At the ML-r²SCAN+rVV10 level, a neutral thorium vacancy in Li2MgThS4 (space group I-42m) (Th-rich chemical potentials) shows an E_f of 10.48 eV.
According to ML-r²SCAN+U+rVV10, TlSnVBr6 (space group P312) has an estimated energy gap of 0.38 eV.
At the ML-r²SCAN+U level, Lu4HfW3O14 (space group R-3) shows an enthalpy of formation of -3.16 eV atom⁻¹.
According to ML-r²SCAN+rVV10, monolayer GaSe on As(0001) has a work of separation without relaxation of 0.24 J m⁻².
At the ML-DFT-LDA level, Hf3Zr3Ge2O16 (space group I-42m) shows an estimated energy gap of 4.29 eV.
According to ML-DFT (r2SCAN), amorphous Si0.6Ca0.4O1.6 (remark: a learned potential made the glass) has a static dielectric constant of 7.6.
At the ML-DFT (r2SCAN) level, Mg2CdP2 (space group I-42d) shows an enthalpy of formation of -0.58 eV atom⁻¹.
According to ML-r²SCAN, quasi-harmonic to first order, Lu2TiO5 (space group C2) has an α_V/3 at room temperature (r2SCAN) of 6.0 ×10⁻⁶ K⁻¹.
According to an ML model of the study of adsorption in HSE06 (starting from r²SCAN's structures), the Sc3TiO (100) surface (space group Cm) has a CO adsorption energy (HSE06) of -3.40 eV.
According to ML-DFT (r2SCAN), the interchange of one Eu atom and one Pd atom in Eu3V6Si3Pd4Rh5 (space group P63/mmc) (charge: 0) has an energy required to interchange two atoms on nearby lattice sites of 2.48 eV.
According to ML-r²SCAN+rVV10, AgGaS2 (101) (I-42d) covered by TiCoSb (110) (F-43m) (remark: this method failed a lab check) has a work of separation per unit area of 1.52 J m⁻².
At the ML-hybrid DFT (HSE06) level, Sc2In16Te3S4 (space group Pmmm) shows an estimated energy gap of 0.00 eV.